# Learned estimates of DFT results

monoclinic Fr6I5Br [C2/m, no. 12] by ML-r²SCAN+rVV10 -> hole effective mass 4.2 m0
monoclinic Nd2CuPdO6 [P2_1/c, no. 14] by ML-r²SCAN -> hole effective mass 2.19 m0
monoclinic TiFe15P64 [C2, no. 5] by ML-r²SCAN -> hole effective mass 4.0 m0
La2Cu3(TeO3)4Cl4 [P-1] by ML-r²SCAN+rVV10 -> hole effective mass 12.7 m0
triclinic Sc3AlCuGePSe7 [P-1, no. 2] by ML-r²SCAN -> hole effective mass 1.14 m0
triclinic KBa2Nb3O10 [P-1, no. 2] by ML-r²SCAN -> hole effective mass 4.4 m0
orthorhombic Cr2ZrGeSe6 [Fdd2, no. 43] by ML-r²SCAN -> hole effective mass 1.01 m0
BaAl2S4 [I-4] by ML-r²SCAN -> hole effective mass 2.67 m0
K2Na6Bi2O4Te3 [P-1] by ML-r²SCAN+rVV10 -> hole effective mass 2.33 m0
monoclinic CsZnNpS3 [P2_1/m, no. 11] by ML-r²SCAN+rVV10 -> hole effective mass 2.82 m0
monoclinic H5IrC7O2F8 [P2_1/c, no. 14] by ML-r²SCAN+rVV10 -> hole effective mass 8.9 m0
monoclinic C11H14As2O2 [C2/c, no. 15] by ML-r²SCAN+rVV10 -> hole effective mass 6.6 m0